ML-r2SCAN and PBEsol+U predicts that FeAuCr2Se4 (space group P-6m2) has a position of the strongest infrared absorption band of 259 cm^-1. ML-r²SCAN predicts that monoclinic Na2SnF6 (sodium hexafluorostannate) (space group P21/c) has a position of the strongest infrared absorption band of 521 cm^-1. ML-r2SCAN+U and HSE06 predicts that monoclinic MgS2 (magnesium sulfide) (space group C2/m) has a position of the strongest infrared absorption band of 235 cm^-1. ML-r2SCAN+U and HSE06 predicts that monoclinic RuSiO3 (space group C2/c) has a position of the strongest infrared absorption band of 920 cm^-1. ML-r²SCAN gives orthorhombic Al2B6SbAs7 (space group Pna21) a position of the strongest infrared absorption band of 604 cm^-1. ML-r²SCAN gives tetragonal KNdSe2 (potassium neodymium selenide) (space group I41/amd) a position of the strongest infrared absorption band of 126 cm^-1. ML-r2SCAN+U and HSE06 predicts that orthorhombic Na2AlF5 (sodium aluminum fluoride) (space group Pnma) has a position of the strongest infrared absorption band of 641 cm^-1. ML-r2SCAN+rVV10 and HSE06 predicts that rhombohedral Mn3PtS8 (manganese platinum sulfide) (space group R-3m) has a position of the strongest infrared absorption band of 291 cm^-1. ML-r²SCAN predicts that hexagonal Na3P (sodium phosphide) (space group P63/mmc) has a position of the strongest infrared absorption band of 191 cm^-1. ML-r2SCAN and HSE06 gives triclinic CaMgZnCuO4 (space group P-1) a position of the strongest infrared absorption band of 427 cm^-1. ML-r2SCAN+rVV10 and r2SCAN predicts that orthorhombic DyAsTe (space group Pnma) has a position of the strongest infrared absorption band of 132 cm^-1. ML-r2SCAN and HSE06 gives monoclinic Pr7ScNb8O32 (praseodymium scandium niobium oxide) (space group C2) a position of the strongest infrared absorption band of 535 cm^-1. ML-r²SCAN gives monoclinic ordered GaSb0.5As0.5 (space group C2/c) a position of the strongest infrared absorption band of 234 cm^-1. ML-r²SCAN predicts that rhombohedral Tl2In3Sb5F30 (space group R-3) has a position of the strongest infrared absorption band of 513 cm^-1. ML-r2SCAN+U and HSE06 predicts that triclinic CrCoF6 (chromium cobalt fluoride) (space group P-1) has a position of the strongest infrared absorption band of 534 cm^-1. ML-r2SCAN and HSE06 predicts that monoclinic La3Hf2AgO9 (lanthanum hafnium silver oxide) (space group Pm) has a position of the strongest infrared absorption band of 230 cm^-1. ML-r²SCAN predicts that rhombohedral AuIrS2 (gold iridium sulfide) (space group R-3m) has a position of the strongest infrared absorption band of 330 cm^-1. ML-r2SCAN and HSE06 gives orthorhombic CuPdO2 (copper palladium oxide) (space group Pmna) a position of the strongest infrared absorption band of 567 cm^-1. ML-PBEsol+U predicts that tetragonal Eu5Mo5S12O8 (space group P-4m2) has a position of the strongest infrared absorption band of 648 cm^-1. ML-r2SCAN+U and HSE06 predicts that BiSnMoO6 (space group P42nm) has a position of the strongest infrared absorption band of 403 cm^-1. ML-r²SCAN predicts that Pa8Fe8SnBi7 (space group P1) has a position of the strongest infrared absorption band of 172 cm^-1. ML-r2SCAN+U+rVV10 and HSE06 predicts that hexagonal RbMnI3 (rubidium manganese iodide) (space group P63/mmc) has a position of the strongest infrared absorption band of 136 cm^-1. ML-r2SCAN+rVV10 and r2SCAN predicts that monoclinic ordered SnSe0.75S0.25 (space group Pm) has a position of the strongest infrared absorption band of 147 cm^-1. ML-r2SCAN+U and HSE06 gives TiV2O6 (space group C2) a position of the strongest infrared absorption band of 372 cm^-1.